PbMgOCl2 (P21/c) by ML-r2SCAN meta-GGA => maximum phonon gap width Δω_max 52 cm⁻¹